Estimates, from a fitted model

# ML-estimated bulk modulus K [GPa]; ML-estimated ΔH_f [eV/atom]; ML-estimated mean atomic volume [Å³]; ML-estimated thermal conductivity [W m⁻¹ K⁻¹]
TiRu2 = 247 -0.33 14.60 14.0
MgNi2Br6 = 20.5 -1.04 25.3 2.06
Mg2MnSiO6 = 145 -2.78 10.09 4.29
Ni2La3C0.86N0.14 = 66 -0.41 22.4 1.55
LaMn0.69Ga0.31O3 = 157 -3.01 12.11 2.78
Al3Ce3Pb = 60 -0.59 26.4 1.61
P0.03As0.97 = 35.5 0.00 22.6 6.3
GdBeCo2 = 104 -0.20 14.56 17.1
EuZrGeO5 (Pbam) = 122 -3.10 13.53 2.79
B0.3C0.7P0.67 = 25.2 0.21 15.56 18.1
BaDy2Al2O7 = 162 -3.66 12.15 2.95
MnGa2Rh2 = 163 -0.60 14.17 19.6
Zr2HgAs4O15 = 73 -2.01 14.84 2.65
Rb2Ca0.95Cd0.05C2O6 = 45.9 -2.20 14.76 1.53
YbMn2Bi2 = 39.2 -0.36 28.0 2.92
Mn0.9216Ni0.0384Cr1.92Si0.12 = 159 -0.09 12.08 6.8